Machine-learning estimates, not calculations

tetragonal Ti5Se4(100)/monoclinic ZnV2O6(001) interface by ML-predicted r2SCAN+rVV10 (remark: this method failed a lab check: work of separation) -> work of separation (WoS) 0.94 J/m2
Pd(001)/VSi-ended V3Si(001) interface by ML-predicted r2SCAN+rVV10 (remark: this method has passed no lab check, and failed one on pairs that react) -> interfacial cleavage energy 4.64 J/m2
hexagonal LaCu2(10-11)/tetragonal Cr5B3(001) interface by ML-predicted r2SCAN+rVV10 -> work of separation (WoS) 3.16 J/m2
tetragonal Hf3Te2(001)/WC-type ZrTe(11-20) interface by ML-predicted r2SCAN+rVV10 -> work of separation (WoS) 0.49 J/m2
Mo(110)/ZnGa2O4(001) interface by ML-predicted r2SCAN+rVV10 (remark: this method failed a lab check: a work of adhesion's change between two substrates) -> interfacial cleavage energy 1.8 J/m2
cubic BaNbO3(100)/fcc Au(110) interface by ML-predicted r2SCAN+rVV10 -> work of separation (WoS) 1.82 J/m2
Nb(110)/Mg-ended MgB2(0001) interface by ML-predicted r2SCAN+rVV10 (remark: this method has passed no lab check, and failed one on pairs that react) -> interfacial cleavage energy 2.86 J/m2
tetragonal MoSi2(101)/hexagonal WSe2(0001) interface by ML-predicted r2SCAN+rVV10 (remark: this method failed a lab check: work of separation) -> work of separation (WoS) 0.43 J/m2
fcc Cu(110)/hexagonal CdS(11-20) interface by ML-predicted r2SCAN+rVV10 (remark: this method failed a lab check: work of separation) -> work of separation (WoS) 1.43 J/m2
Pnma NiGe(001) on I4/mcm KInTe2(100) by ML-predicted r2SCAN+rVV10 (remark: this method failed a lab check: work of separation) -> work of separation (WoS) 0.65 J/m2
Fd-3m Bi2Ir2O7(111) on R-3m Bi3Se4(0001) by ML-predicted r2SCAN+rVV10 -> work of separation (WoS) 1.25 J/m2
cubic YH2(111)/orthorhombic RuAs2(001) interface by ML-predicted r2SCAN+rVV10 (remark: this method failed a lab check: work of separation) -> work of separation (WoS) 2.27 J/m2